Provenance: each value below was estimated by a machine-learned model emulating the named method, and none was calculated or measured. Some random noise has been added.

If you need the cluster binding energy (isolated neutral vacancy and dopants minus the neutral cluster) for a vacancy with three Al and one In on neighbouring lattice sites in silicon, ML-predicted HSE06 gives 5.6 eV.
ML-predicted HSE06 binding energy for the 1NN complex of an interstitial Au atom with a single N interstitial in Si (Fd-3m) (remark: all defects neutral): about 1.1 eV.
With the ML-predicted r2SCAN functional, the interfacial work of separation (both surfaces relaxed, impurity retained by the one that binds it more strongly) for the interface between Os(0001) and fluorite-type CaF2(111) containing S at a dose of 1.0e15 cm^-2 (remark: not checked against measurements) works out to 0.02 J/m².
Based on ML-predicted HSE06, the binding energy for substitutional Cr paired with the Ni-on-Si substitution at nearest-neighbour distance in Si (Fd-3m) (remark: all defects neutral) is estimated at 0.67 eV.
Using ML-predicted HSE06, we find that the defect-pair binding energy for Nb occupying one Cd site adjacent to an empty Te lattice site in zinc-blende CdTe (remark: all defects neutral) is 0.9 eV.
